Machine-learned estimates follow: all values approximate what the named method would give, and none is a calculation or measurement. Some random noise has been added.

ML-HSE06 predicts the interstitial trapping energy for a complex of one vacancy and three N on adjoining lattice sites in diamond cubic Si (Fd-3m) after capturing an interstitial Co atom (remark: all defects neutral) to be 0.9 eV.
The ML-r2SCAN+rVV10 data give the work of adhesion (energy per area to part the interface into relaxed surfaces, leaving the impurity where the energy is lower) for Ag (111) on NiSi2 (111) with 8.0 atoms of S per square nanometre between them (remark: this method has passed no lab check, and failed one on pairs that react) as 0.90 J/m^2.
In the case of C49-type TiSi2 (111) covered first with 1.2e15 B atoms per square centimetre and then with Ag (111) (remark: not checked against measurements), the impurity-modified work of separation from ML-r2SCAN is about 1.2 J/m^2.
In this work, the segregation energy per atom (most stable interface position minus a position inside the semiconductor) for the C-on-Si substitution at the YSb/Si (001) interface (remark: an idealized interface) at the ML-r2SCAN level is -0.7 eV.
In ML-r2SCAN, the relaxed film-substrate work of separation associated with Bi (0001) on B-terminated W2B (001) with S at an areal density of 13.8 nm^-2 between them (remark: not checked against measurements) is 0.0 J/m^2.
As for an extra Nb atom between lattice sites placed at the CoSi2-on-Si (111) interface (remark: an idealized interface), the interface segregation energy with ML-r2SCAN comes out at -2.0 eV.
Checked the ML-r2SCAN interfacial segregation energy (energy at the preferred interface site, taking the semiconductor interior as zero) for the N-on-Si substitution at the boundary between Si (111) and a film of Bi (remark: an idealized interface) and got about -1.7 eV.
The table lists the ML-r2SCAN dopant segregation energy (best interface site relative to the semiconductor interior, negative if the interface is preferred) for one Fe atom in an interstitial position at the Si (001) face beneath a layer of a-Zr0.9Al0.1O1.95 (remark: an idealized interface; a learned potential made the glass) as -0.1 eV.
For the Mo3Si (A15)/Ge (110) heterointerface hosting Cl at an interstitial site (remark: an idealized interface), the ML-r2SCAN segregation energy (energy change on moving the dopant from inside the semiconductor to its most stable interface site) is about -2.9 eV.
The binding energy (neutral defects, energy released on pairing) for the Sc-Li pair (Sc_Mo–Li_i) in 2H-MoS2 (P6_3/mmc), according to ML-HSE06, is 1.5 eV.
In ML-r2SCAN, the segregation energy (negative when the best interface site is more stable than a site inside the semiconductor) associated with the Cl_i defect sitting between the Pd (fcc) film and the Si (001) surface (remark: an idealized interface) is -1.9 eV.
